Approximate values from a learned model for real and hypothetical materials.

[ML-r²SCAN+rVV10] Au3Sn2Ge2 (gold tin germanide) (space group C2/m, No. 12): minimum plasma frequency = 4.88 eV
[ML-r2SCAN] Mg4Ag2P (magnesium silver phosphide) (space group I4/mmm, No. 139): total magnetic moment per atom = 0.000 μB per atom